Sc3GaO6 [Ia-3], (111) surface, from the bulk band edges by ML-DFT-r2SCAN => ionization potential 6.76 eV
NbCa2N3(10-1) surface [C2/c], from the bulk band edges by ML-DFT-r2SCAN => ionization potential 3.26 eV
VO5S(101) surface [Pnma], from the bulk band edges by ML-r²SCAN+U => ionization potential 7.87 eV
RbNH2SO3(010) surface [Pbcm], from the bulk band edges by ML-DFT-HSE06 => ionization potential 7.76 eV
CoTiLiGe(110) surface [F-43m], from the bulk band edges by ML-DFT-r2SCAN => ionization potential 3.62 eV
Sn3SiO5(110) surface [Pmc21], from the bulk band edges by ML-DFT-r2SCAN => ionization potential 5.05 eV
Rb3SmAs2S8 [P21], (10-1) surface, from the bulk band edges by ML-DFT-HSE06 (remark: 4f levels left out) => ionization potential 5.30 eV
LuSBr4 [C2/c], (11-1) surface, from the bulk band edges by ML-r²SCAN+U => ionization potential 7.09 eV
BaVMo2O8 [P-3m1], (0001) surface, from the bulk band edges by ML-DFT-HSE06 => ionization potential 3.47 eV
Zn3Tl4Ca6Ba2Se15(010) surface [C2/m], from the bulk band edges by ML-r²SCAN+rVV10 => ionization potential 4.79 eV
Sb5O7I(11-24) surface [P-62c], from the bulk band edges by ML-DFT-HSE06 => ionization potential 6.10 eV
CaAs2O4(101) surface [Pnma], from the bulk band edges by ML-DFT-HSE06 => ionization potential 6.37 eV
SnSeO5(001) surface [C2/c], from the bulk band edges by ML-DFT-HSE06 => ionization potential 9.71 eV
MnFeP2O7(010) surface [P-1], from the bulk band edges by ML-DFT-HSE06 => ionization potential 6.48 eV
SrBa(CO3)2 [R-3], (01-12) surface, from the bulk band edges by ML-DFT-r2SCAN => ionization potential 6.43 eV
HgAu2GeSeS3 [Cm], (001) surface, from the bulk band edges by ML-DFT-HSE06 => ionization potential 5.76 eV
YHMo2O8(11-1) surface [C2/m], from the bulk band edges by ML-DFT-r2SCAN => ionization potential 8.38 eV
HfSr2O4(111) surface [Pbam], from the bulk band edges by ML-DFT-r2SCAN => ionization potential 4.49 eV
LiSb3MoWO12 [Pmmm], (212) surface, from the bulk band edges by ML-DFT-HSE06 => ionization potential 6.56 eV
SnZnO3(10-14) surface [R-3], from the bulk band edges by ML-DFT-r2SCAN => ionization potential 7.85 eV
Gd2H4Te [R-3m], (10-11) surface, from the bulk band edges by ML-DFT-r2SCAN => ionization potential 4.53 eV
ZrGe2O6(11-1) surface [C2/c], from the bulk band edges by ML-DFT-r2SCAN => ionization potential 8.65 eV
ScBr3 [R-3c], (01-12) surface, from the bulk band edges by ML-r²SCAN+rVV10 => ionization potential 7.59 eV
Tl2B2S5(010) surface [Cmcm], from the bulk band edges by ML-r²SCAN+rVV10 => ionization potential 5.46 eV
Dy2O2TiN2(10-10) surface [P-3m1], from the bulk band edges by ML-DFT-r2SCAN (remark: 4f levels left out) => ionization potential 4.20 eV
Sr4Sn3O10 [I4/mmm], (102) surface, from the bulk band edges by ML-DFT-HSE06 => ionization potential 5.89 eV
InLi5S4(010) surface [P21/m], from the bulk band edges by ML-DFT-HSE06 => ionization potential 6.16 eV
Pd3MgBa2O6(010) surface [Fmmm], from the bulk band edges by ML-DFT-r2SCAN => ionization potential 2.06 eV
CrLiH6(001) surface [Pnma], from the bulk band edges by ML-r²SCAN+U => ionization potential 5.36 eV
ZrWO5 [C2/m], (100) surface, from the bulk band edges by ML-DFT-r2SCAN => ionization potential 7.74 eV
SmF3(10-10) surface [R-3c], from the bulk band edges by ML-DFT-r2SCAN (remark: 4f levels left out) => ionization potential 9.75 eV
Ra2CdB2O6(20-1) surface [C2/m], from the bulk band edges by ML-DFT-HSE06 => ionization potential 6.19 eV